According to ML-DFT (r2SCAN), the (10-11) surface of PdCrS2 (space group R-3m) has a directionally averaged tensile surface stress of -0.12 N/m.